Surrogate-model predictions

Formula  Symmetry  Case  Method  Result
wurtzite BeO  -  S(i), q = +2  ML-predicted HSE06  activation energy for migration 2.32 eV
zinc-blende GaP  -  Te_P–V_P complex carrying total charge -2  ML-estimated r2SCAN  migration enthalpy 3.34 eV
GaN  -  interstitial Bi atoms [+1], wurtzite  estimated r2SCAN  long-range migration barrier 1.46 eV
Al2O3  -  interstitially diffusing Pd in charge state +3, corundum  ML-predicted HSE06  migration barrier 3.26 eV
C  -  Re_i [0], diamond-cubic  ML-predicted r2SCAN  hopping barrier for long-range diffusion 3.65 eV
ZrO2  -  interstitial Mo, q = +3, monoclinic  estimated r2SCAN  hopping barrier for long-range diffusion 2.49 eV
GaAs  F-43m  vacancy-assisted P on As sites (with V_As) with charge -2, zinc-blende  ML-predicted r2SCAN  hopping barrier for long-range diffusion 2.53 eV
YF3  -  interstitially diffusing Pt, q = 0, orthorhombic  estimated r2SCAN  rate-limiting migration barrier 1.09 eV
SiC  P63mc  N(C) diffusing via V(C) carrying total charge +1, 4H  estimated r2SCAN  hopping barrier for long-range diffusion 4.03 eV
zinc-blende GaSb  -  Ga-site Ca with an adjacent Ga vacancy [-4]  surrogate r2SCAN  hopping barrier for long-range diffusion 2.11 eV
CdTe  F-43m  Pt migration by the interstitial mechanism, zinc-blende, charge +2  estimated r2SCAN  rate-limiting migration barrier 0.74 eV
SnO2  P42/mnm  Br migration by the interstitial mechanism, rutile, charge -1  estimated r2SCAN  migration barrier 0.39 eV
ZnSe  -  Hf atom at an interstitial site carrying total charge +2, zinc-blende  ML-estimated r2SCAN  migration enthalpy 1.47 eV
Si3N4  P63/m  C interstitial in charge state +2, β-phase  surrogate r2SCAN  migration energy 0.97 eV
YOF  R-3m  Pt migration by the interstitial mechanism, rhombohedral, charge 0  ML-estimated r2SCAN  long-range migration barrier 1.34 eV
ZnO  P63mc  P substituting O and migrating via a O vacancy with charge -1, wurtzite  ML-predicted HSE06  diffusion barrier 2.99 eV